ML-r²SCAN+rVV10 with HSE06 band edges predicts that Pm-3m NdHg(100) on Fm-3m K2Te(111) (remark: this method failed a lab check; 4f levels left out) has an electron barrier of -0.02 eV.
ML-r²SCAN+rVV10 with HSE06 band edges predicts that Pnma Ni2Si(001) on F-43m BN(110) (remark: this method failed a lab check) has an electron barrier of 3.02 eV.
ML-r²SCAN+rVV10 with HSE06 band edges predicts that ScAl$_{3}$N$_{4}$(010) (Cm) [wurtzite (11-20)] covered by ErAs(100) (Fm$\bar{3}$m) (remark: this method failed a lab check; 4f levels left out) has an electron barrier of 2.38 eV.
ML-r²SCAN+rVV10 with HSE06 band edges predicts that Pm-3n V3Sb(110) on F-43m GaAs(110) (remark: this method failed a lab check) has an electron barrier of 0.75 eV.
ML-r²SCAN+rVV10 with HSE06 band edges gives AgGaS$_{2}$(110) (I$\bar{4}$2d) covered by TiSi$_{2}$(010) (Fddd) (remark: this method failed a lab check) an electron barrier of 0.70 eV.
ML-r²SCAN+rVV10 with HSE06 band edges gives Sr$_{2}$Nb$_{2}$O$_{7}$(010) (Cmc2$_{1}$) covered by Ac(100) (Fm$\bar{3}$m) (remark: this method failed a lab check) an electron barrier of 0.04 eV.
ML-r²SCAN+rVV10 with HSE06 band edges predicts that InN(10$\bar{1}$0) (P6$_{3}$mc) covered by Ta$_{2}$Se(001) (P4/nmm) (remark: this method failed a lab check) has an electron barrier of -0.71 eV.
ML-r²SCAN+rVV10 with HSE06 band edges gives ZnSe(111)A (F$\bar{4}$3m) covered by TaO$_{2}$(100) (P4$_{2}$/mnm), coincidence cell 3 (remark: this method failed a lab check) an electron barrier of 0.71 eV.
ML-r²SCAN+rVV10 with HSE06 band edges gives KZnF$_{3}$(110) (Pm$\bar{3}$m) covered by Zr$_{2}$Si(101) (I4/mcm), coincidence cell 2 (remark: this method failed a lab check) an electron barrier of 1.52 eV.
ML-r²SCAN+rVV10 with HSE06 band edges gives WS$_{2}$(0001) (P6$_{3}$/mmc) covered by Ti$_{2}$N(210) (P4$_{2}$/mnm) (remark: this method failed a lab check) an electron barrier of 0.58 eV.
ML-r²SCAN+rVV10 with HSE06 band edges predicts that Ag$_{2}$O(110) (Pn$\bar{3}$m) covered by Na(100) (Im$\bar{3}$m) (remark: this method failed a lab check) has an electron barrier of -0.04 eV.
ML-r²SCAN+rVV10 with HSE06 band edges predicts that ZrO$_{2}$(001) (P4$_{2}$/nmc) covered by WSi$_{2}$(001) (I4/mmm) (remark: this method failed a lab check) has an electron barrier of 1.05 eV.
ML-r²SCAN+rVV10 with HSE06 band edges gives P63/mmc Tm(0001) on Pm-3m ScF3(100) (remark: this method failed a lab check; 4f levels left out) an electron barrier of 1.28 eV.
ML-r²SCAN+rVV10 with HSE06 band edges predicts that BaTiO$_{3}$(100) (Amm2) covered by Mo$_{5}$Si$_{3}$(100) (I4/mcm) (remark: this method failed a lab check) has an electron barrier of 0.32 eV.
ML-r²SCAN+rVV10 with HSE06 band edges gives P4/mmm MnPt(001) on R-3m AgScO2(01-12), fit 2 (remark: this method failed a lab check) an electron barrier of 1.06 eV.
ML-r²SCAN+rVV10 with HSE06 band edges predicts that TlBr(110) (Pm$\bar{3}$m) covered by Ni$_{3}$Sn$_{4}$(20$\bar{1}$) (C2/m) (remark: this method failed a lab check) has an electron barrier of 0.20 eV.